All values below are estimates from a machine-learned model of what the named method would give, not calculations or measurements. Some random noise has been added.

The table lists the estimated HSE06 hybrid DFT binding energy of the complex (energy cost of separating the pair) for neutral defects for zirconium in an interstitial position paired with chromium in an interstitial position in zinc-blende AlAs (F$\bar{4}$3m) as 1.6 eV.
Evaluating the complex binding energy (positive means attraction) for neutral pair from neutral constituents for Se on Si's site next to interstitial Mn in diamond cubic Si (Fd-3m) with estimated HSE06 hybrid DFT gives 0.6 eV.
Estimated association energy (energy released on pairing, with all species neutral) for the W adatom and the H-on-Se substitution in adjacent positions in the 1L-MoSe2 lattice (estimated HSE06 hybrid DFT): 1.8 eV.
The estimated HSE06 hybrid DFT data give the binding energy of the complex (neutral pair from neutral constituents, energy released on pairing) for the Cr–As complex (Cr_{Cd}–As_{Te}) in zinc-blende CdTe (F-43m) as 1.5 eV.
For 1L-MoS2 with a single Si atom replacing Mo sitting right next to Bi at a site normally held by S, the estimated HSE06 hybrid DFT neutral complex binding energy is 1.2 eV.
Within the estimated HSE06 hybrid DFT approximation, the binding energy (positive means attraction) for neutral defects for the Ca–Sc complex (CaSi–ScSi) in Si-I takes the value 3.0 eV.
[estimated HSE06 hybrid DFT] The association energy (energy released on pairing) for neutral pair from neutral constituents for a pair made of interstitial N and a Co-for-Ga substitution (N_i–Co_Ga) in ZnGaInO4 (No. 10, modeled as an ordered alloy) is 1.7 eV.
Modelling one Ag atom in an interstitial position at an interface site in the FeGe/Ge(110) stack (remark: an idealized interface) with estimated r2SCAN meta-GGA, one finds that the interfacial segregation energy is about -1.8 eV.
Within estimated HSE06 hybrid DFT, the trapping energy (energy released when the neutral cluster binds one more neutral interstitial) for a vacancy with one Al on neighbouring lattice sites in diamond-cubic Ge (Fd3̄m, No. 227) with a single Fe interstitial attached comes to 2.81 eV.
As for one Sc atom in an interstitial position at the boundary between SiGe(001) and a film of Yb3Si5 (AlB2 type with ordered vacancies) (remark: an idealized interface), the segregation energy (final minus initial energy as the dopant leaves the semiconductor interior for the best interface site) with estimated r2SCAN meta-GGA comes out at -1.3 eV.
Our estimated HSE06 hybrid DFT estimate of the interstitial binding energy (relative to the existing neutral cluster and a distant neutral interstitial, positive if bound) for Al at an interstitial site held at a vacancy whose nearest neighbours include two N in silicon (Si) is 3.98 eV.
With the estimated HSE06 hybrid DFT functional, the E_b (isolated defects minus complex) for neutral defects for Nb on Si's site next to interstitial Co in zinc-blende SiGe (F-43m, an ordered alloy) works out to 1.5 eV.
The estimated r²SCAN+rVV10 functional places the relaxed separation work for Au(111) in contact with SnO2(101) (rutile type) across an interface containing Cl at 8.3 atoms per nm² (remark: this method failed a lab check: a work of adhesion's change between two substrates) at about 0.4 J/m^2.
Estimated segregation energy per dopant atom for Mn at an interstitial site where Ta2B (relaxed from COD 1511330) meets Si(001) (remark: an idealized interface) (estimated r2SCAN meta-GGA): about -2.4 eV.
The estimated r2SCAN meta-GGA separation energy per unit area (after relaxation, impurity kept on the side that minimizes the energy) for MgF2(101) (rutile type) coated with Be(0001), with 4.9 atoms of S per square nanometre at the boundary (remark: not checked against measurements) is 0.11 J/m^2.
For the interface between Mg(0001) and LaB6(111) (calcium hexaboride type) containing a sheet density of 8.4e14 S atoms per cm² (remark: not checked against measurements), the relaxed film-substrate work of separation at the estimated r2SCAN meta-GGA level of theory is 0.07 J/m^2.
In the estimated HSE06 hybrid DFT description of diamond cubic Si (Fd-3m) containing an extra Pd atom between lattice sites attached to a vacancy decorated with three P on adjacent substitutional sites, the attachment energy (one extra neutral interstitial joining a neutral cluster, positive if bound) is about 3.5 eV.
With the estimated HSE06 hybrid DFT functional, the trap binding energy (last interstitial only, all species neutral, positive if trapped) for a complex of one vacancy and four Zn on adjoining lattice sites in diamond-cubic Ge (Fd-3m) after capturing an extra Cl atom between lattice sites works out to about 5.33 eV.
